Approximate values from a learned model for possibly hypothetical materials (not first-principles results)

Task: estimate the ML-DFT (r2SCAN) result for Pr₂WC₂ [No. 136] (remark: 4f levels left out).
Answer: predicted Eg 0.0 eV

Task: estimate the ML-DFT (r2SCAN) result for a neutral nitrogen-site vacancy (V_N) in ThTiN₂ [No. 62] (at the N-rich extreme).
Answer: formation enthalpy 3.9 eV

Q: What does ML-DFT (r2SCAN) give for Sm₂₁NbH₄Pb₆ [No. 8] (remark: 4f levels left out)?
A: The predicted Eg is 0.0 eV.

Task: estimate the ML-r2SCAN+rVV10 with HSE06 band edges result for the Pm3̄m NiAl(110)/I4/m CsAgO(110) interface (remark: this method failed a lab check).
Answer: n-type barrier height 0.9 eV

Q: What does ML-DFT (r2SCAN) give for CuAlW₂N₄ [No. 58]?
A: The shear modulus is 163 GPa.

Task: estimate the ML-r2SCAN with HSE06 band edges result for W on Ta's site in Ta2O5 [C2/c] (remark: further charges may be stable).
Answer: (1-/0) acceptor level above the valence band 4.0 eV

Task: estimate the ML-r2SCAN+U result for Ni₃TeO₈ [No. 3].
Answer: shear modulus 89 GPa

Task: estimate the ML-hybrid DFT (HSE06) result for SrGe2As2 [P42mc].
Answer: formation enthalpy -0.5 eV per atom

Q: What does ML-DFT (r2SCAN) give for the (211) surface plane of FeNi₇ [No. 229]?
A: The E_surf is 2.6 J/m².

Task: estimate the ML-r2SCAN+rVV10 result for As₁₀Sb₁₉Se₇₁ glass (remark: a learned potential made the glass).
Answer: Young modulus 17 GPa

Q: What does ML-hybrid DFT (HSE06) give for Zn₃Ga₂Ge₂N₁₂ [No. 194]?
A: The predicted Eg is 2.1 eV.

Task: estimate the ML-DFT (r2SCAN) result for the (0001) surface of BaScHf2N4 [R-3m].
Answer: electron work function 2.8 eV

Q: What does ML-DFT (r2SCAN) give for the (211) surface of Ru2GaCo [Fm-3m]?
A: The electron work function is 4.6 eV.

Q: What does ML-DFT (r2SCAN) give for a crystalline Ta₃HfC₄ gate electrode on amorphous ZrO₂, with 7 interfacial O atoms per nm² (remark: a learned potential made the glass)?
A: The unrelaxed interfacial separation energy per unit area is 2.9 J/m².

Task: estimate the ML model of the study of a defect (r2SCAN+rVV10, against HSE06's band edges, with one trapped carrier's self-interaction removed) result for Sb on Se's site in MgSnSe2 [Pnma] (remark: further charges may be stable).
Answer: E_f(defect) at EF = (EV + EC)/2 for the most favorable chemical potentials 1.1 eV

Q: What does ML-DFT (r2SCAN) give for the EuSi₂/Si(001) contact, with Sc segregation?
A: The interfacial energy σ is 0.8 J/m².